Machine-learning estimates, not calculations

crystal  system  functional  association energy (energy cost of separating the pair) for Ca_{Hf}⁻² + P_{O}⁺¹ → (Ca_{Hf}–P_{O})⁻¹ [eV]
monoclinic hafnium(IV) oxide  calcium dopant on a hafnium site neighboring a phosphorus dopant on an oxygen site  ML-estimated hybrid DFT (HSE06)  1.03